Machine-learning estimates, not calculations

According to ML-HSE06, the Si_Hf-Cr_i pair in polar orthorhombic HfO2 [Pca21] (remark: shallow levels aren't counted) has a location of ε(+2/+1) above the valence band edge of 3.13 eV.